Values estimated by a neural network for materials that may not exist (not calculations)

formula	symmetry	system	method	remark	result
Ag$_{2}$Ga$_{2}$O$_{3}$S	C2, monoclinic	gold at an interstitial site (Au$_\text{i}$)	an ML model of the study of a defect (r2SCAN, against HSE06's band edges)	further charges may be stable	defect formation energy for a midgap Fermi level, minimized over the allowed atomic chemical potentials 1.67 eV
Cl6K2RbTh	P2_1/c	-	ML-r2SCAN+U	-	E$_{f}$ -2.35 eV atom⁻¹
a-Al–As–Se (40 at.% Al, 13 at.% As and 47 at.% Se)	-	-	ML-r2SCAN	a learned potential made the glass	dielectric constant κ (static) 10.0
MgZn$_{2}$Be$_{2}$Te$_{5}$	P222$_{1}$, orthorhombic	-	ML-r2SCAN+rVV10	-	effective mass of holes 0.61 m_0
PtZn/Si (111) Schottky junction	-	-	ML-r2SCAN with HSE06 band edges	this method failed a lab check	Schottky barrier Φ$_{n}$ 0.69 eV
K$_{4}$Ba$_{4}$Nb$_{19}$O$_{35}$	I$\bar{4}$, tetragonal	-	ML-r2SCAN	-	unscreened plasma frequency 1.19 eV
Ti–Sr–Si metallic glass (46 at.% Ti, 21 at.% Sr and 33 at.% Si)	-	-	ML-r2SCAN	a learned potential made the glass	E$_{form}$ -0.29 eV atom⁻¹
BaAuZn$_{2}$Sn	Pnma, orthorhombic	-	ML-r2SCAN	-	unscreened plasma frequency 3.80 eV